Rough figures, taken from calculations and perturbed at random

[approximate HSE06] 4H-SiC, substitutional As impurity at the Si site adjacent to a substitutional Ti impurity at the Si site: binding energy (As_Si[+1] + Ti_Si[0] ⇌ (As_Si-Ti_Si)[+1], positive if bound) = 0.02 eV
[approximate HSE06] ZrSiO₄ in I4₁/amd, #141, substitutional N impurity at the O site adjacent to a substitutional P impurity at the Si site (remark: N_O–P_Si(+5) may not be converged; the host may rearrange around N_O–P_Si(+5); the host may rearrange around N_O(+4)): binding energy (N_O[+4] + P_Si[+1] ⇌ (N_O-P_Si)[+5], positive if bound) = -1.93 eV
[approximate r2SCAN] bcc Ta, Ta-vacancy-assisted migration of Ta-site Al: migration energy (Em) for three-dimensional transport = 1.48 eV
[approximate HSE06] Si-I, Zn–vacancy pair: binding energy (Zn_Si[0] + V_Si[0] ⇌ (Zn_Si-V_Si)[0], positive if bound) = 2.58 eV
[approximate HSE06] bixbyite In₂O₃, substitutional C impurity at the O site adjacent to a substitutional Ga impurity at the In site: (+4/+3) CTL above the VBM = 2.84 eV
[approximate r2SCAN] ordered ferroelectric Hf₀.₅Zr₀.₅O₂, diffusion of interstitial Mg, 2+ charge state: Em along [1 0 0] = 2.32 eV
[approximate HSE06] monoclinic ZrO₂ in P2₁/c, #14, substitutional C impurity at the O site adjacent to a substitutional Ta impurity at the Zr site: (+5/-1) CTL below the CBM = 2.79 eV
[approximate HSE06] baddeleyite-type HfO₂, substitutional Sc impurity at the Hf site adjacent to an O monovacancy: binding energy (Sc_Hf[-1] + V_O[+2] ⇌ (Sc_Hf-V_O)[+1], positive if bound) = 1.07 eV
[approximate HSE06] cubic Y2O3 in Ia-3, F on O's site next to Zr on Y's site: binding energy (Fermi level at the host's own trapped hole's level, positive if bound) = -0.57 eV
[approximate HSE06] rutile SnO₂, Sn-vacancy-assisted migration of Sn-site Ta, 3- charge state: Em along [0 0 1] = 4.1 eV
[approximate r2SCAN] zinc blende GaP, Ga-vacancy-assisted migration of Ga-site Ca, 4- charge state (remark: The guest and the vacancy have formal charges of one sign, so they may repel, and be kept together only by the definition; The r2SCAN search in 216 sites also met a path whose top is at only about 1.9 eV): migration energy (Em) for three-dimensional transport = 2.39 eV
[approximate HSE06] wurtzite ZnO, substitutional Li impurity at the Zn site adjacent to a substitutional Mg impurity at the Zn site: (0/-1) CTL above the VBM = -0.1 eV
[approximate HSE06] beta-Ga2O3 in C2/m, Zn on Ga's site next to Zn on Ga's site: (0/-1) CTL above the VBM = 0.86 eV
[approximate HSE06] corundum (Al₂O₃), substitutional Mg impurity at the Al site adjacent to a substitutional Zn impurity at the Al site: binding energy (Mg_Al[0] + Zn_Al[0] ⇌ (Mg_Al-Zn_Al)[0], positive if bound) = 0.63 eV
[approximate HSE06] hexagonal La₂O₃, substitutional Ge impurity at the La site adjacent to a substitutional Hf impurity at the La site (remark: the host may rearrange around Ge_La–Hf_La(0)): (+2/0) CTL above the VBM = 3.59 eV
[approximate r2SCAN] zinc blende GaAs, diffusion of interstitial Ti, 1+ charge state, unpaired electrons: 3: migration energy (Em) for three-dimensional transport = 1.23 eV
[approximate r2SCAN] fcc Ag, Ag-vacancy-assisted migration of Ag-site Ni: migration energy (Em) for three-dimensional transport = 1.02 eV
[approximate HSE06] zinc blende ZnTe, diffusion of interstitial Br, 1+ charge state (remark: The final single points moved r2SCAN's barrier by -0.15 eV, so it depends on the k-points, or on which electronic state a run finds): migration energy (Em) for three-dimensional transport = 0.6 eV
[approximate HSE06] zinc blende AlAs in F4̄3m, #216, substitutional Be impurity at the Al site adjacent to a substitutional Be impurity at the Al site: binding energy (neutral pair from neutral constituents, positive if bound) = -0.02 eV
[approximate HSE06] wurtzite AlN in P6₃mc, #186, substitutional S impurity at the N site adjacent to a substitutional Si impurity at the Al site: (+1/0) CTL above the VBM = 4.63 eV
[approximate HSE06] rhombohedral LaAlO3 in R-3c, F on O's site next to a vacancy of O: binding energy (F_O[+1] + V_O[+1] ⇌ (F_O-V_O)[+2], positive if bound) = -0.17 eV
[approximate HSE06] BN in F-43m, Mg on B's site next to a vacancy of B (remark: Mg_B–v_B(0) can rearrange into a lower defect; Mg_B–v_B can rearrange into a lower defect): (0/-1) CTL above the VBM = 1.84 eV
[approximate HSE06] Si2N2O in Cmc21, F on O's site next to P on Si's site (remark: some electrons of F_O–P_Si(-4) may be the host's own; F_O–P_Si(-4) may not be converged): (-2/-4) CTL above the VBM = 5.84 eV
[approximate HSE06] InGaZnO4 in P2/m, Si on Ga's site next to interstitial F, an ordered alloy (remark: Si_Ga–F_i(0) can rearrange into a lower defect; Si_Ga–F_i can rearrange into a lower defect; F_i can rearrange into a lower defect): binding energy (EF = Ev + Eg/2, positive if bound) = 0.41 eV